Surrogate-model predictions

Crystal	Method	Remark	Work of separation [J/m²]
P6_3/mmc Cd(0001) grown on Fm-3m Pd(100)	ML-predicted r²SCAN+rVV10	-	3.15
Fd-3m MgCu2(100) grown on P-6m2 MoP(10-10)	ML-predicted r²SCAN+rVV10	-	2.7
P6_3/mmc RhTe(10-10) grown on P4/nmm Bi2OS2(001)	ML-predicted r²SCAN+rVV10	this method failed a lab check: work of separation	0.33
I4/mcm CuAl2(101) grown on Pm-3m MgAu(110)	ML-predicted r²SCAN+rVV10	-	2.04
Pm-3m HoRh(110) grown on Fm-3m ZrN(100)	ML-predicted r²SCAN+rVV10	-	2.33
P6_3/mmc Mg(0001) grown on P2_1/m TiS3(001)	ML-predicted r²SCAN+rVV10	this method failed a lab check: work of separation	1.01
AgMg(110) on C-ended Ti3AlC(111) (antiperovskite structure)	ML-predicted r²SCAN+rVV10	this method has passed no lab check, and failed one on pairs that react	2.77
C2/m Ti8Se3(20-1) grown on Immm V3B4(001)	ML-predicted r²SCAN+rVV10	-	4.97
C2/c Cu6Sn5(001) grown on Pm-3m HoHg(100)	ML-predicted r²SCAN+rVV10	-	2.76
P4_2/mnm MoO2(001) grown on R-3m CdCN2(01-12)	ML-predicted r²SCAN+rVV10	this method failed a lab check: work of separation	1.21
P4/mmm CuAu(101) grown on P2_1/c As2Se3(010)	ML-predicted r²SCAN+rVV10	this method failed a lab check: work of separation	0.74
P6322 BaAl2O4(0001) on P42/nmc ZrO2(100)	ML-predicted r²SCAN+rVV10	-	2.05
Fm-3m Rh(110) grown on I4/mmm WSi2(101)	ML-predicted r²SCAN+rVV10	-	5.15
Pmn21 WTe2(001) on P63/mmc Re(0001)	ML-predicted r²SCAN+rVV10	-	1.64
C2/m Pt3Si(11-1) on R3m MoS2(0001)	ML-predicted r²SCAN+rVV10	this method failed a lab check: work of separation	1.14
Pm-3n W(100) on Pm-3m TmTl(110)	ML-predicted r²SCAN+rVV10	-	3.25